Calculated results with some random noise added

1. CdTe (cadmium telluride), H-vacancy pair (H_i–v_Te): approximate HSE06 E_bind (neutral defects, positive means attraction) 1.22 eV
2. Si (silicon), Si-Bi pair (Si_i–Bi_Si): approximate HSE06 E_bind ((Bi_Si-Si_i)^{3+} formed from Bi_Si^{+} + Si_i^{2+}, positive means attraction) -0.45 eV
3. AlN (aluminum nitride), S-Ge pair (S_N–Ge_Al): approximate HSE06 E_bind ((Ge_Al-S_N)^{-} formed from Ge_Al^{-} + S_N^{0}, positive means attraction) 1.19 eV
4. 4H-silicon carbide, O-Ge pair (O_C–Ge_Si): approximate HSE06 (+/2+) charge transition level above the VBM 1.82 eV